Rough figures, taken from calculations and perturbed at random.

Turning to the Al-doped a-Ti0.33Si0.67/Si contact (sample 3, dopant on Si site 1 in plane 2, with 4 Si neighbors), the approximate r2SCAN (VASP, relaxed) change in electron Schottky barrier height amounts to 0.34 eV.
The approximate r2SCAN (VASP, unrelaxed) functional places the change in electron Schottky barrier height for the B-doped a-Ti0.50Si0.50/Si contact (sample 1, dopant on Si site 1 in plane 4, with 4 Si neighbors) at 0.59 eV.
In the case of As for Si in plane 4 (site 1, with 4 Si as neighbours) at a contact of amorphous Ti0.50Si0.50 on Si, sample 1, the change in electron Schottky barrier height from approximate r2SCAN (VASP, relaxed) is about -0.6 eV.
Based on approximate HSE06 with spin–orbit coupling, the change in electron Schottky barrier height for substitutional Sb on Ge site 3 of plane 5, with 3 Ge and 1 Si nearest neighbors, in sample 9 of an amorphous Ti0.50(Si,Ge)0.50 contact to Si0.5Ge0.5 is estimated at -0.89 eV.
Within approximate HSE06 with spin–orbit coupling, the change in electron Schottky barrier height for the P-doped a-Ti0.33Si0.67/Si contact (sample 3, dopant on Si site 1 in plane 3, with 4 Si neighbors) comes to about -0.8 eV.
We report the approximate HSE06 with spin–orbit coupling change in electron Schottky barrier height for Sn for Si in plane 2 (site 3, with 2 Ti and 3 Si as neighbours) at a contact of amorphous Ti0.50Si0.50 on Si, sample 23 as about 0.02 eV.
The approximate r2SCAN (Ansatz, on VASP's structure, spin orbit: False) data give the change in electron Schottky barrier height for the Sn-doped a-Ni0.50Si0.50/Si contact (sample 4, dopant on Si site 3 in plane 3, with 4 Si neighbors) as about -0.1 eV.
Based on approximate r2SCAN (VASP, relaxed), the change in electron Schottky barrier height for the B-doped a-Ti0.50Si0.50/Si contact (sample 22, dopant on Si site 1 in plane 3, with 4 Si neighbors) is estimated at 0.6 eV.
We consider the B-doped a-Ni0.50Si0.50/Si contact (sample 2, dopant on Si site 2 in plane 2, with 4 Si neighbors), for which the approximate r2SCAN (VASP, relaxed) change in electron Schottky barrier height is about 0.3 eV.
The approximate HSE06 with spin–orbit coupling change in electron Schottky barrier height for silicon contacted by amorphous Ti0.50Si0.50 (wide sample 7) with Se in place of Si at site 1 of plane 3 (4 neighboring Si atoms) (remark: the film changed) is -0.15 eV.
